Output of a DFT surrogate for known or invented materials (not simulated directly).

| Compound | Space group | System | Method | Remark | Result |
|---|---|---|---|---|---|
| Ge43As24Se3S30 glass | - | - | ML-r2SCAN+D3 | a learned potential made the glass | estimated gap without tail states 1.39 eV |
| Mn9Zn3B | P2_1/c, no. 14 | neutral Zn vacancy defect (v_Zn), Zn-rich chemical potentials | ML-r2SCAN | - | formation energy 1.67 eV |
| Sr2PaVS6 | P2_1/c, no. 14 | substitutional Co on the vanadium site (Co_V) | ML-HSE06 | further charges may be stable | transition level above valence band (0/-1) 0.54 eV |
| 1L-PbI2/In(101) interface | - | - | ML-r2SCAN+rVV10 with HSE06 band edges | this method failed a lab check | electron barrier -0.26 eV |
| 66SiO2·29WO3·5ZrO2 glass | - | - | ML-r2SCAN+rVV10 | a learned potential made the glass | Young's modulus 49.2 GPa |
| CaSnO3/Pb0.5Sr0.5TiO3 heterostructure, strained to BiAl0.75Lu0.25O3 (001) | - | - | an ML model of a dielectric-dependent hybrid+SOC | this method failed a lab check | hole barrier from the first layer into the second -2.05 eV |
| Mg3HgO4 | Pm-3m, no. 221 | - | ML-r2SCAN | - | estimated band gap 0.07 eV |
| amorphous Ge54S35Se11 | - | - | ML-r2SCAN+D3 | a learned potential made the glass | estimated gap without tail states 1.48 eV |